Pt (111)/TaN-terminated Ta<sub>2</sub>N (11−21) (ε-Fe2N type)
functional: ML-r2SCAN+rVV10
remark: this method failed a lab check
work of interfacial separation per unit area: 5.0 J/m^2